Surrogate-model predictions for known or invented materials:

| Crystal | Symmetry | Method | Electron band mass [m₀] |
|---|---|---|---|
| AlO6Pb2U | No. 14 | ML-r²SCAN+U | 8.4 |
| BeLaInO4 | I4mm | ML-r2SCAN | 0.46 |
| AlCuSbO6 | P42nm | ML-r²SCAN+U | 3.6 |
| Na2KSn2Cl7 | Imm2 | ML-r²SCAN+rVV10 | 0.49 |
| PbN2O4·2H2O | Pnma | ML-r²SCAN+rVV10 | 4.8 |
| LuN3O2P2 | No. 62 | ML-r2SCAN | 1.04 |
| AgSrTe3Y | No. 3 | ML-r²SCAN+rVV10 | 0.52 |
| AgCaCeS3 | No. 11 | ML-r2SCAN | 0.82 |
| Br6SbY | No. 5 | ML-r²SCAN+U+rVV10 | 1.85 |
| Ag4MgO20Se8 | No. 1 | ML-r2SCAN | 3.9 |
| NaLiGe4O9 | P63/m | ML-r2SCAN | 0.41 |
| Sr2Si2H7 | P-3 | ML-r2SCAN | 0.67 |